a MoB/Si(001) Schottky junction, with Se segregated at the interface was studied in ML-r2SCAN meta-GGA, where its interfacial energy equals 1.60 J/m².